Rough figures, taken from calculations and perturbed at random

| crystal | space group | system | theory | remark | result |
|---|---|---|---|---|---|
| GaN | P63mc | silver migration by the interstitial mechanism, wurtzite, charge +1 | approximate HSE06 | - | diffusion barrier (within the (0 0 1) plane) 0.42 eV |
| HfO2 | - | Hf-site Y with an adjacent Hf vacancy in charge state -5, polar orthorhombic | approximate HSE06 | The r2SCAN search in the smaller supercell gave a path whose top lies 0.7 eV above this path's highest saddle in that same cell; The guest and the vacancy have formal charges of one sign, so they may repel, and be kept together only by the definition | kinetic barrier to long-range diffusion (along [0 0 1]) 2.64 eV |
| rutile SnO2 | - | Al interstitial in charge state +3 | approximate HSE06 | - | migration barrier (along [0 0 1]) 0.25 eV |
| SnO | - | Hf_int in the +2 charge state, tetragonal | approximate r2SCAN | r2SCAN's barrier changed by +0.37 eV from the smaller supercell to the larger, so it may not be converged in the cell's size; In r2SCAN a form with the displaced host atom further from the guest, or the host further rearranged, lies up to 0.5 eV below the lowest compact form | long-range migration barrier (within the (0 0 1) plane) 1.91 eV |